A fitted model's guesses for materials that may not exist:

According to ML-r2SCAN+rVV10, I-42d CaGeN2(110) on P42/m PdS(001) has a shortest interatomic distance across the interface of 2.0 Å.
According to ML-r2SCAN+rVV10, fcc Ag(111) on cubic YSe(100) has a shortest interatomic distance across the interface of 2.9 Å.
At the ML-r2SCAN+rVV10 shifted to the HSE06 gap level, Ag6NbVTe8 (silver niobium vanadium telluride) (P-42m) shows a refractive index along the c axis at 589 nm of 3.5.
At the ML-DFT-r2SCAN level, NbY2Ga6 (P6/mmm) shows a N(EF) of 0.31 per eV per atom.
According to ML-DFT-r2SCAN, Y7V7TeAu8 (I4/mmm) has a bulk-to-shear modulus ratio of 2.4.
At the ML-DFT-r2SCAN level, TaRuNaPt (Pmmm) shows an ε″ (interband, 5 eV) of 9.
According to ML-r2SCAN+rVV10, PtRhGe4 (platinum rhodium germanide) (P2/m) has an unscreened Drude plasma energy of 4.8 eV.
According to ML-r2SCAN+rVV10 shifted to the HSE06 gap, CaYCuTe2Se (Cmcm) has a static refractive index n(0) of 2.9.
According to ML-DFT-r2SCAN, Pt4CuZn intermetallic (P4/mmm) has a DOS at EF of 0.57 per eV per atom.
According to ML-DFT-r2SCAN, Ac2La3Fe5P5N5 (Pmmm) has a theoretical density of 6.9 g/cm3.
At the ML-DFT-r2SCAN level, Sr3Zr4Ge(AsO4)8 (Cm) shows a DOS-weighted average phonon frequency ωav of 390 1/cm.
According to ML-DFT-r2SCAN, Sc2MgRu intermetallic (P4/mmm) has a theoretical density of 4.4 g/cm3.
At the ML-DFT-r2SCAN level, La3BSb2MoN (I4/mmm) shows a transverse speed of sound of 2.5 km s⁻¹.
According to ML-r2SCAN+rVV10 with HSE06 band edges, trigonal ZrSe2(0001) on top of trigonal Pr2O2S(01-11) (remark: 4f levels left out) has a band offset CBM(ZrSe2) − CBM(Pr2O2S) of -3.0 eV.
At the ML-DFT-r2SCAN level, Ta4AlSn intermetallic (Cmmm) shows a N(EF) with SOC of 0.58 per eV per atom.
According to ML-r2SCAN+rVV10 and r2SCAN, BaCdSnSe4 (barium cadmium tin selenide) (Ama2) has a (e31,f²/ε)_max of 0.5 GPa.
At the ML-DFT-r2SCAN level, the (100) facet of B7AlAs8 (F-43m) shows a mean in-plane tensile surface stress of 1.5 N/m.
At the ML-DFT-r2SCAN level, ZrIn5Ga intermetallic (P4/mmm) shows a real part of the dielectric function at 633 nm of -15.
According to ML-r2SCAN+rVV10 and r2SCAN, Ba2OSe (Pmn2_1) has an electron polaron coupling constant α of 2.4.
According to ML-r2SCAN+SOC, Ca2InGaO5 (calcium indium gallium oxide) (I4/m) has a r2SCAN+SOC band gap of 2.8 eV.
According to ML-DFT-r2SCAN, CuAl(LaO4)2 (C2/m) has an estimated band gap volume deformation potential of -0.2 eV.
According to ML-r2SCAN, against HSE06's band edges, N_O in Ti2SnO6 (titanium tin oxide) (P-31m) has a trap depth of the deepest defect level, relative to the nearest band edge of 1.7 eV.
At the ML-r2SCAN+rVV10 shifted to the HSE06 gap level, C4H7InO5 (Cmcm) shows a direct optical absorption coefficient α at λ = 589 nm of 0 per μm.
At the ML-r2SCAN shifted to the HSE06 gap level, Ba5(PO4)2(SO4)S (Pm) shows an estimated onset–gap separation (E_onset − E_gap) of 0.49 eV.
According to ML-r2SCAN+SOC, Cs2HgGeTe4 (I-42m) has a spin-splitting parameter α of the conduction band of 0.142 eV Å.
At the ML-DFT-r2SCAN level, Pt2TaGa intermetallic (Fm-3m) shows a volume-normalized absorption cross section of a small nanosphere in water (700–1350 nm) of 6.5 μm²/μm³.
At the ML-DFT-r2SCAN level, the (013) facet of NdNbAl intermetallic (Pnma) shows a mean in-plane tensile surface stress of 1.2 N/m.
At the ML-r2SCAN+U level, K4EuMo3O12 (Immm) shows an elastic stiffness C66 of 17 GPa.
According to ML-r2SCAN+rVV10 with HSE06 band edges, V_As in InAsTe (Pnma) (defect formation energy minimized over growth conditions) (remark: further charges may be stable) has a charge-state -1 formation energy (EF at the VB maximum) of 1.6 eV.
At the ML-DFT-r2SCAN level, Nb12Cu15P10Pd3 (P4/mmm) shows an elastic stiffness C33 of 264 GPa.
At the ML-r2SCAN+rVV10 level, Ag2YPuI6 (R3) shows an estimated direct gap Eg,dir with spin-orbit coupling included of 0.8 eV.
At the ML-r2SCAN+rVV10 level, Eu3Al2 intermetallic (P-3m1) shows a transverse speed of sound of 1.8 km s⁻¹.